Learned estimates of DFT results (not calculations).

According to ML-r2SCAN, BaGeNb2O8 (C2/m) has an electron effective mass of 2.67 m₀.
At the ML-r2SCAN level, SnYZn4 (F-43m) shows a ΔHf of -0.20 eV per atom.
According to ML-r²SCAN+rVV10, C5Mg3N10P2(01-1) (P1) has an E_surf of 0.66 J/m^2.
At the ML-r²SCAN+U level, Bi2LiO6Sb (P21/c) shows a ΔHf of -1.61 eV per atom.
At the ML-r²SCAN+rVV10 level, Rb2SnSrTe4 (I-42m) (at 300 K) shows an isotope-pure lattice thermal conductivity (LTC) of 0.64 W/m·K.
According to ML-BEEF-vdW, on RPBE's structures, the (213) surface of Al2Fe4Ni7Pt5Rh2 (I4/mmm) has a HCOO adsorption energy (BEEF-vdW) of -1.65 eV.
At the ML-r2SCAN level, KMo2O9PbSc (P-1) shows a hole effective mass of 4.7 m₀.
At the ML-HSE06+SOC level, the junction between HgxZn1−xS (x = 0.5625) and AlAs0.3125P0.5Sb0.1875, coherently strained to (001)-oriented GaAs (remark: this method failed a lab check) shows a valence band offset Ev(Hg0.5625Zn0.4375S) − Ev(AlAs0.3125P0.5Sb0.1875) of -0.71 eV.
According to ML-r2SCAN, CdInZr2 (Cmmm) has an estimated energy band gap of 0.00 eV.
According to ML-r2SCAN, a-Si0.6La0.4OxNy (N/(N+O) = 0.73) (remark: a learned potential made the glass) has a static relative permittivity εr of 17.1.
At the ML-r2SCAN level, a neutral N vacancy in CsN2Nb (I-42d) (N-rich) shows a ΔEf of 3.74 eV.
According to ML-r2SCAN, the interface between YCu2 and ZnTe(110) has a specific interfacial energy of -0.65 J/m^2.
At the ML-r²SCAN+rVV10 with HSE06 band edges level, the TiC(100)/HfSe2 monolayer junction (remark: this method failed a lab check) shows an n-SBH of 0.24 eV.
According to ML-r²SCAN+rVV10, BrCl3Cs10O3 (I4/mmm) has a ΔHf of -1.70 eV per atom.
According to ML-r²SCAN+rVV10 with HSE06 band edges, the 1T-TaS2/ZrSe3 monolayer junction (remark: this method failed a lab check) has an n-SBH of 0.64 eV.
According to ML-r2SCAN, Dy3GaS6 (Cmc21) has an electron effective mass of 0.85 m₀.